Neural-network predictions for possibly hypothetical materials

We ran ML-r2SCAN+rVV10 on HfAsSe₄ in C2/m, No. 12 and found that its Debye temperature is 188 K.